Neural-network predictions for possibly hypothetical materials

Q: What does ML-r²SCAN give for the (0001) surface of Sc2Si3O9 (P63/m)?
A: The ionization energy is 5.03 eV.